Estimates for ideal, clean interfaces

Im-3m sodium(100)/P-6m2 tantalum nitride (11-20) interface; ML-r²SCAN+rVV10; ideal work of separation (W_sep): 1.44 J m⁻²
Pnnm Zr2Se(010)/Pnma germanium monosulfide (100) interface; ML-r²SCAN+rVV10 (remark: this method failed a lab check: work of separation); ideal work of separation (W_sep): 2.09 J m⁻²
Pm-3m cobalt aluminide (100)/Fm-3m palladium(110) interface; ML-r²SCAN+rVV10; ideal work of separation (W_sep): 4.78 J m⁻²
I4/mcm W5Si3(101) on P63/mmc Nb4AlC3(0001); ML-r²SCAN+rVV10; ideal work of separation (W_sep): 4.64 J m⁻²
F-43m GaAs(110) on Fm-3m CdO(100); ML-r²SCAN+rVV10; ideal work of separation (W_sep): 0.68 J m⁻²
Pnma nickel monosilicide (001)/Fm-3m rubidium bromide (100) interface; ML-r²SCAN+rVV10 (remark: this method failed a lab check: work of separation); ideal work of separation (W_sep): 0.4 J m⁻²
Pm-3m NdZn(110)/Fm-3m lead telluride (110) interface; ML-r²SCAN+rVV10 (remark: this method failed a lab check: work of separation); ideal work of separation (W_sep): 1.39 J m⁻²
Fd-3m silicon(100)/Pnma La2TiO5(001) interface; ML-r²SCAN+rVV10; ideal work of separation (W_sep): 1.96 J m⁻²
P3_112 V6C5(0001)/Pm-3m ZrRu(111) interface; ML-r²SCAN+rVV10; ideal work of separation (W_sep): 4.45 J m⁻²
R-3m RbTbS2(0001) on C2/c LaNbO4(22-1); ML-r²SCAN+rVV10; ideal work of separation (W_sep): 0.26 J m⁻²
Fm-3m PtSn2(111)/P-31m strontium metaantimonate (11-20) interface; ML-r²SCAN+rVV10 (remark: this method failed a lab check: work of separation); ideal work of separation (W_sep): 1 J m⁻²
Fm-3m YPo(100)/Fm-3m strontium selenide (100) interface; ML-r²SCAN+rVV10 (remark: this method failed a lab check: work of separation); ideal work of separation (W_sep): 0.56 J m⁻²
I4/mcm ditantalum boride (211)/P6_3/mmc niobium gallium carbide (0001) interface; ML-r²SCAN+rVV10; ideal work of separation (W_sep): 5.38 J m⁻²
Cmcm CaAg(010) on Pm-3m YbPd(111); ML-r²SCAN+rVV10; ideal work of separation (W_sep): 2.06 J m⁻²
Pnma platinum silicide (101)/Fm-3m cobalt disilicide (110) interface; ML-r²SCAN+rVV10; ideal work of separation (W_sep): 3.29 J m⁻²
Fm-3m lead(110)/P4_2/mnm magnesium hydride (100) interface; ML-r²SCAN+rVV10 (remark: this method failed a lab check: work of separation); ideal work of separation (W_sep): 0.32 J m⁻²
Cmcm scandium monogermanide (111)/I4/mcm Hf2Ge(101) interface; ML-r²SCAN+rVV10; ideal work of separation (W_sep): 2.93 J m⁻²
Cmcm hafnium disilicide (021)/R-3m cuprous chromite (1-102) interface; ML-r²SCAN+rVV10 (remark: this method failed a lab check: work of separation); ideal work of separation (W_sep): 1.32 J m⁻²
I4/mmm ZrAl3(001) on Fm-3m LaS(100); ML-r²SCAN+rVV10; ideal work of separation (W_sep): 1.93 J m⁻²
Fm-3m NbN(100) on I4/mmm MoSi2(101); ML-r²SCAN+rVV10; ideal work of separation (W_sep): 2.38 J m⁻²
P6222 NbSi2(10-10) on P63/mmc Lu(10-10); ML-r²SCAN+rVV10; ideal work of separation (W_sep): 3.7 J m⁻²
Pnma PtGe(001) on Pnma PtSi(100); ML-r²SCAN+rVV10; ideal work of separation (W_sep): 3.29 J m⁻²
F-43m beryllium telluride (110)/Fm-3m calcium fluoride (110) interface; ML-r²SCAN+rVV10; ideal work of separation (W_sep): 1.04 J m⁻²
Pnma nickel monosilicide (001)/Fd-3m YNi2(100) interface; ML-r²SCAN+rVV10; ideal work of separation (W_sep): 3.7 J m⁻²
Pnma dicobalt silicide (001)/P6_3/mmc ruthenium(10-10) interface; ML-r²SCAN+rVV10; ideal work of separation (W_sep): 4.72 J m⁻²
orthorhombic perovskite-type yttrium orthoaluminate (001) with a cerium(111) overlayer; ML-r²SCAN+rVV10 (remark: this method failed a lab check: a work of adhesion's change between two substrates); separation work: 1.88 J m⁻²
Sc(0001) on NaCl(001) (rock salt structure); ML-r²SCAN+rVV10 (remark: this method failed a lab check: a work of adhesion's change between two substrates); separation work: 0.52 J m⁻²
Fm-3m sodium chloride (100)/I4/mmm Sr4P2O(001) interface; ML-r²SCAN+rVV10; ideal work of separation (W_sep): 0.4 J m⁻²
Fd-3m ZrW2(110)/Pm-3m strontium titanate (110) interface; ML-r²SCAN+rVV10 (remark: this method failed a lab check: work of separation); ideal work of separation (W_sep): 2.64 J m⁻²
Pm-3m TiRu(110) on R-3 Ba2BiSbO6(11-20); ML-r²SCAN+rVV10 (remark: this method failed a lab check: work of separation); ideal work of separation (W_sep): 3.33 J m⁻²
Fm-3m mercury polonide (110)/I4_1/amd tin(100) interface; ML-r²SCAN+rVV10; ideal work of separation (W_sep): 0.94 J m⁻²
P63/mmc NiAs(10-10) on I4/mmm Sr4As2O(001); ML-r²SCAN+rVV10 (remark: this method failed a lab check: work of separation); ideal work of separation (W_sep): 1.27 J m⁻²